Surrogate-model predictions

{"compound": "P-3m1 PtTe2(0001)/F-43m AlP(110)", "method": "ML-r²SCAN+rVV10", "remark": "this method failed a lab check: work of separation", "work of separation W_sep [J/m2]": 0.38}
{"compound": "Im-3m Na(110)/P6/mmm TaB2(0001)", "method": "ML-r²SCAN+rVV10", "work of separation W_sep [J/m2]": 1.79}
{"compound": "Rh(001) bonded to MoSi2(110)", "method": "ML-r²SCAN+rVV10", "remark": "this method has passed no lab check, and failed one on pairs that react", "work of separation W_sep [J/m2]": 5.12}
{"compound": "Hf(0001) on KTaO3(110) (cubic perovskite structure)", "method": "ML-r²SCAN+rVV10", "remark": "this method failed a lab check: a work of adhesion's change between two substrates", "work of separation W_sep [J/m2]": 2.29}
{"compound": "Cmcm Hf3AlN(001) on R-3m PtTe(0001)", "method": "ML-r²SCAN+rVV10", "work of separation W_sep [J/m2]": 1.87}
{"compound": "P6_3/mmc V2AlC(0001)/Fm-3m Au(110)", "method": "ML-r²SCAN+rVV10", "work of separation W_sep [J/m2]": 3.53}
{"compound": "Cmcm YSi(001)/P-3m1 ZrTe2(0001)", "method": "ML-r²SCAN+rVV10", "work of separation W_sep [J/m2]": 0.93}
{"compound": "Fm-3m Ni(100)/I-42m Zr3GeO8(001)", "method": "ML-r²SCAN+rVV10", "remark": "this method failed a lab check: work of separation", "work of separation W_sep [J/m2]": 2.01}
{"compound": "Pnma PtGe(001)/P4/mmm NbIr(101)", "method": "ML-r²SCAN+rVV10", "work of separation W_sep [J/m2]": 3.03}
{"compound": "P2/c InNbO4(010)/Fmmm Cs2P3(001)", "method": "ML-r²SCAN+rVV10", "work of separation W_sep [J/m2]": 0.32}
{"compound": "Pm-3m TiIr3(110) on I4/m Ga2Te5(101)", "method": "ML-r²SCAN+rVV10", "remark": "this method failed a lab check: work of separation", "work of separation W_sep [J/m2]": 3.2}
{"compound": "I4/mcm KInTe2(100)/I4/mmm Ba4As2O(110)", "method": "ML-r²SCAN+rVV10", "work of separation W_sep [J/m2]": 0.4}
{"compound": "Pd(001) bonded to N-ended Ti3AlN(001)", "method": "ML-r²SCAN+rVV10", "remark": "this method has passed no lab check, and failed one on pairs that react", "work of separation W_sep [J/m2]": 4.08}
{"compound": "Fm-3m Cu(100)/Fm-3m Th(110)", "method": "ML-r²SCAN+rVV10", "work of separation W_sep [J/m2]": 2.65}
{"compound": "P213 PtAl(100) on Fm-3m LiCl(100)", "method": "ML-r²SCAN+rVV10", "remark": "this method failed a lab check: work of separation", "work of separation W_sep [J/m2]": 0.56}
{"compound": "P6_3/mmc Be(10-10)/Pm-3m TiTc(111)", "method": "ML-r²SCAN+rVV10", "work of separation W_sep [J/m2]": 4.78}
{"compound": "Im-3m Na(100) on C2/m CuNbO3(110)", "method": "ML-r²SCAN+rVV10", "remark": "this method failed a lab check: work of separation", "work of separation W_sep [J/m2]": 1.17}
{"compound": "Fm-3m InTe(111)/R-3m Bi4Te3(10-14)", "method": "ML-r²SCAN+rVV10", "remark": "this method failed a lab check: work of separation", "work of separation W_sep [J/m2]": 0.8}
{"compound": "Fe(110) bonded to SrO(110)", "method": "ML-r²SCAN+rVV10", "remark": "this method failed a lab check: a work of adhesion's change between two substrates", "work of separation W_sep [J/m2]": 1.51}
{"compound": "P6/mmm YGa2(0001)/P6_3/m Nb3Te4(10-10)", "method": "ML-r²SCAN+rVV10", "work of separation W_sep [J/m2]": 1.67}
{"compound": "P3_121 BeF2(10-10)/P2_13 RuSi(110)", "method": "ML-r²SCAN+rVV10", "work of separation W_sep [J/m2]": 0.48}
{"compound": "P4/nmm ZrSiSe(001)/P-3m1 SrZn2P2(0001)", "method": "ML-r²SCAN+rVV10", "remark": "this method failed a lab check: work of separation", "work of separation W_sep [J/m2]": 0.5}
{"compound": "In(101) bonded to BaO(110)", "method": "ML-r²SCAN+rVV10", "remark": "this method failed a lab check: a work of adhesion's change between two substrates", "work of separation W_sep [J/m2]": 1.05}
{"compound": "P63/mcm Zr5Al3C(10-10) on I4mm BaSrTi2O6(100) [perovskite (110)]", "method": "ML-r²SCAN+rVV10", "remark": "this method failed a lab check: work of separation", "work of separation W_sep [J/m2]": 2.08}